At the ML-r2SCAN meta-GGA level, Lu4Ni13C4 (space group Cmmm) shows a resistivity ρ at 300 K of 52 μΩ cm.
At the ML-DFT (PBEsol) level, Ba3MgGa15Cu9 (space group I4mm) shows a resistivity ρ at 300 K of 24.9 μΩ cm.
At the ML-r2SCAN meta-GGA level, Nb14TaZr (space group Cmmm) shows a resistivity ρ at 300 K of 35.7 μΩ cm.
At the ML-r2SCAN meta-GGA level, HfTi3Ir4SnSb3 (space group R3m) shows a resistivity ρ at 300 K of 137 μΩ cm.
At the ML-DFT (PBEsol) level, Pb3Mn (space group Pm-3m) shows a resistivity ρ at 300 K of 43.5 μΩ cm.
According to ML-r2SCAN meta-GGA, BaPLa2 (space group Cmcm) has a resistivity ρ at 300 K of 124 μΩ cm.
At the ML-r2SCAN meta-GGA level, Pd6AlTe2 (space group I4mm) shows a resistivity ρ at 300 K of 46 μΩ cm.
According to ML-r2SCAN meta-GGA, Ag3Al (space group Pmn2_1) has a resistivity ρ at 300 K of 6.5 μΩ cm.
At the ML-DFT (PBEsol) level, In8SnSb3As3P (space group Cm) shows a resistivity ρ at 300 K of 44.2 μΩ cm.
According to ML-r2SCAN meta-GGA, CdNi4Sc (space group F-43m) has a resistivity ρ at 300 K of 12.0 μΩ cm.
According to ML-r2SCAN meta-GGA, Mo9V5Sc6C20 (space group I-4m2) has a resistivity ρ at 300 K of 107 μΩ cm.
According to ML-r2SCAN meta-GGA, Fe3Al4LiSi11 (space group Fmm2) has a resistivity ρ at 300 K of 70 μΩ cm.
At the ML-PBEsol+SOC level, Zr36Pu3H2N6 (space group P2/m) shows a resistivity ρ at 300 K of 174 μΩ cm.
At the ML-r2SCAN meta-GGA level, SnScZr3Mg2Y13 (space group P1) shows a resistivity ρ at 300 K of 227 μΩ cm.
According to ML-r2SCAN meta-GGA, Ho3La8 (space group R-3m) has a resistivity ρ at 300 K of 118 μΩ cm.
According to ML-r2SCAN meta-GGA, Ga16MnTi7 (space group Pmma) has a resistivity ρ at 300 K of 37.7 μΩ cm.